## VNi2Ir2 (C2/m)
ML-r2SCAN results
estimated bandgap: 0.0 eV